Estimated by a model fitted to DFT

With ML-estimated r2SCAN, we obtain for N_P–V_P pair with charge -1 in zinc-blende GaP a rate-limiting migration barrier of 2.57 eV.
With ML-HSE06, we obtain for a single W atom replacing Zr in the first coordination shell of In at a site normally held by Zr in monoclinic ZrO2 (remark: shallow levels aren't counted) a transition level above valence band (0/-1) of 3.74 eV.
Calculations on the nearest-neighbour pair of interstitial Fe and Zn occupying one B site in h-BN (space group P63/mmc) with ML-HSE06 yield a pair binding energy at total charge -1 of 0.79 eV.
Calculations on F on C's site next to interstitial Fe in 4H-SiC (space group P63mc) with ML-predicted HSE06 (remark: shallow levels aren't counted) yield a distance of the +1/0 level below the conduction band of 0.84 eV.